{"formula": "(10-1)-oriented SrCaC2O6 surface", "sg": "P2_1/m", "case": "from the bulk band edges", "xc": "ML-DFT-r2SCAN", "ionization potential [eV]": 6.2}
{"formula": "(100)-oriented Cd2Sb2O2Se3 surface", "sg": "C2/m", "case": "from the bulk band edges", "xc": "ML-DFT-HSE06", "ionization potential [eV]": 5.0}
{"formula": "Se2O5", "sg": "P21", "case": "(102) surface, from the bulk band edges", "xc": "ML-DFT-r2SCAN", "ionization potential [eV]": 8.4}
{"formula": "(100)-oriented ZrOS surface", "sg": "P4/nmm", "case": "from the bulk band edges", "xc": "ML-DFT-r2SCAN", "ionization potential [eV]": 6.0}
{"formula": "(100)-oriented MnKO4 surface", "sg": "Pnma", "case": "from the bulk band edges", "xc": "ML-DFT-HSE06", "ionization potential [eV]": 8.0}
{"formula": "(011)-oriented Fe2O4B surface", "sg": "Pmc2_1", "case": "from the bulk band edges", "xc": "ML-DFT-HSE06", "ionization potential [eV]": 5.7}
{"formula": "(010)-oriented NiY2BaO5 surface", "sg": "Immm", "case": "from the bulk band edges", "xc": "ML-DFT-HSE06", "ionization potential [eV]": 6.2}
{"formula": "(102)-oriented In2AgSbS2 surface", "sg": "P-42_1m", "case": "from the bulk band edges", "xc": "ML-r²SCAN+rVV10", "ionization potential [eV]": 5.1}
{"formula": "(101)-oriented Ga2In6RuO8 surface", "sg": "I4/mmm", "case": "from the bulk band edges", "xc": "ML-DFT-r2SCAN", "ionization potential [eV]": 4.8}
{"formula": "(01-12)-oriented MnNi2O3 surface", "sg": "P-3m1", "case": "from the bulk band edges", "xc": "ML-DFT-HSE06", "ionization potential [eV]": 5.0}
{"formula": "Sc3ONSe2", "sg": "C2/m", "case": "(100) surface, from the bulk band edges", "xc": "ML-DFT-r2SCAN", "ionization potential [eV]": 5.7}
{"formula": "(21-34)-oriented AcCr3O6 surface", "sg": "R-3", "case": "from the bulk band edges", "xc": "ML-DFT-HSE06", "ionization potential [eV]": 5.7}
{"formula": "(20-1)-oriented Cu2O3Li3Cl surface", "sg": "P2_1/m", "case": "from the bulk band edges", "xc": "ML-r²SCAN+rVV10", "ionization potential [eV]": 4.7}
{"formula": "(301)-oriented Ca2Si surface", "sg": "Pnma", "case": "from the bulk band edges", "xc": "ML-DFT-HSE06", "ionization potential [eV]": 2.9}
{"formula": "(010)-oriented C8H8ClIO surface", "sg": "P2_1/c", "case": "from the bulk band edges", "xc": "ML-DFT-r2SCAN", "ionization potential [eV]": 5.6}
{"formula": "(100)-oriented Bi2LuDy4IO10 surface", "sg": "P-1", "case": "from the bulk band edges", "xc": "ML-DFT-r2SCAN", "remark": "4f levels left out", "ionization potential [eV]": 5.6}
{"formula": "Sr(PF6)F", "sg": "P-1", "case": "(010) surface, from the bulk band edges", "xc": "ML-DFT-r2SCAN", "ionization potential [eV]": 9.3}
{"formula": "Ba3Fe2InO8", "sg": "P-1", "case": "(001) surface, from the bulk band edges", "xc": "ML-DFT-HSE06", "ionization potential [eV]": 4.9}
{"formula": "(11-26)-oriented Cr2InKO8 surface", "sg": "R-3", "case": "from the bulk band edges", "xc": "ML-DFT-HSE06", "ionization potential [eV]": 9.1}
{"formula": "(011)-oriented Cr4YSm3S12 surface", "sg": "Pnma", "case": "from the bulk band edges", "xc": "ML-DFT-r2SCAN", "remark": "4f levels left out", "ionization potential [eV]": 5.6}
{"formula": "Rb2SrPaTe4", "sg": "P2/m", "case": "(110) surface, from the bulk band edges", "xc": "ML-r²SCAN+rVV10", "ionization potential [eV]": 3.6}
{"formula": "(001)-oriented LaP3O9 surface", "sg": "C222_1", "case": "from the bulk band edges", "xc": "ML-DFT-HSE06", "ionization potential [eV]": 8.1}
{"formula": "(113)-oriented VCu2KS4 surface", "sg": "Ama2", "case": "from the bulk band edges", "xc": "ML-DFT-r2SCAN", "ionization potential [eV]": 4.9}
{"formula": "(111)-oriented CsB3Se5 surface", "sg": "P2_12_12_1", "case": "from the bulk band edges", "xc": "ML-r²SCAN+rVV10", "ionization potential [eV]": 5.3}
{"formula": "(110)-oriented MnPm2SnS5 surface", "sg": "I4/mcm", "case": "from the bulk band edges", "xc": "ML-DFT-r2SCAN", "remark": "4f levels left out", "ionization potential [eV]": 5.0}
{"formula": "(11-20)-oriented Li3As surface", "sg": "P6_3/mcm", "case": "from the bulk band edges", "xc": "ML-DFT-HSE06", "ionization potential [eV]": 3.8}
{"formula": "HfSb2O4S", "sg": "P4/mmm", "case": "(104) surface, from the bulk band edges", "xc": "ML-DFT-HSE06", "ionization potential [eV]": 5.3}
{"formula": "Fr3NbF8", "sg": "I-42m", "case": "(101) surface, from the bulk band edges", "xc": "ML-DFT-HSE06", "ionization potential [eV]": 7.7}
{"formula": "(001)-oriented Y2BaO4 surface", "sg": "Pnma", "case": "from the bulk band edges", "xc": "ML-DFT-r2SCAN", "ionization potential [eV]": 5.1}
{"formula": "C18H12ClN2O2Rh", "sg": "P-1", "case": "(010) surface, from the bulk band edges", "xc": "ML-DFT-r2SCAN", "ionization potential [eV]": 5.2}
{"formula": "Ba3CoNb2O9", "sg": "P-3m1", "case": "(0001) surface, from the bulk band edges", "xc": "ML-r²SCAN+U", "ionization potential [eV]": 3.9}
{"formula": "(001)-oriented RhNaAs2O7 surface", "sg": "C2", "case": "from the bulk band edges", "xc": "ML-DFT-HSE06", "ionization potential [eV]": 7.6}